Estimates for ideal, clean interfaces

When rhombohedral thallium bismuth sulfide (10-14) with a monoclinic tantalum ditelluride (20-1) overlayer is calculated with ML-r2SCAN+rVV10 (remark: this method failed a lab check: work of separation), the work per unit area to separate the interface into two free surfaces is 0.4 J/m². When CoAl(110) on ZrO2(111) (baddeleyite structure) is calculated with ML-r2SCAN+rVV10 (remark: this method failed a lab check: a work of adhesion's change between two substrates), the reversible work per unit area to separate the interface into two free surfaces is 1.3 J/m². We ran ML-r2SCAN+rVV10 on cubic lutetium monosulfide (100) with an orthorhombic cobalt monoboride (210) overlayer and found that its work per unit area to separate the interface into two free surfaces is 2.9 J/m². We ran ML-r2SCAN+rVV10 on fcc copper(111) with an α-V3S(100) overlayer and found that its work per unit area to separate the interface into two free surfaces is 2.9 J/m². We ran ML-r2SCAN+rVV10 on orthorhombic potassium peroxide (110) with a cubic dysprosium dihydride (111) overlayer (remark: this method failed a lab check: work of separation) and found that its work per unit area to separate the interface into two free surfaces is 1.3 J/m². We ran ML-r2SCAN+rVV10 on hexagonal aluminum nitride (0001)A with a rhombohedral bismuth(0001) overlayer (remark: this method failed a lab check: work of separation) and found that its work per unit area to separate the interface into two free surfaces is 1.2 J/m². When cubic copper(I) iodide (110) with a tetragonal zinc cyanamide (110) overlayer is calculated with ML-r2SCAN+rVV10, the work per unit area to separate the interface into two free surfaces is 0.4 J/m². We ran ML-r2SCAN+rVV10 on cubic zirconia(110) with a rhombohedral sodium lutetium sulfide (10-14) overlayer and found that its work per unit area to separate the interface into two free surfaces is 1 J/m². We ran ML-r2SCAN+rVV10 on hexagonal rhenium(0001) with a cubic LaRu2(100) overlayer and found that its work per unit area to separate the interface into two free surfaces is 3.8 J/m². We ran ML-r2SCAN+rVV10 on tetragonal tin dioxide (100) with a tetragonal Ta2Se(001) overlayer (remark: this method failed a lab check: work of separation) and found that its work per unit area to separate the interface into two free surfaces is 0.5 J/m². When monoclinic Pt5Se4(001) with a hexagonal Zr5Al3C(10-10) overlayer is calculated with ML-r2SCAN+rVV10, the work per unit area to separate the interface into two free surfaces is 2.8 J/m². When P63/mmc C(0001) on P-62m CaAgAs(0001) is calculated with ML-r2SCAN+rVV10 (remark: this method failed a lab check: work of separation), the work per unit area to separate the interface into two free surfaces is 0.3 J/m². We ran ML-r2SCAN+rVV10 on P63/mmc Ta4AlC3(0001) on P21212 Pd7Se4(110) and found that its work per unit area to separate the interface into two free surfaces is 3.8 J/m². We ran ML-r2SCAN+rVV10 on C2/m TaAs2(10-1) on Fm-3m Ir(110) and found that its work per unit area to separate the interface into two free surfaces is 3.4 J/m². We ran ML-r2SCAN+rVV10 on tetragonal silver indium selenide (110) with an orthorhombic thorium diselenide (101) overlayer and found that its work per unit area to separate the interface into two free surfaces is 0.6 J/m². We ran ML-r2SCAN+rVV10 on chalcopyrite magnesium germanium phosphide (001) with a cubic copper tantalum selenide (100) overlayer and found that its work per unit area to separate the interface into two free surfaces is 0.8 J/m².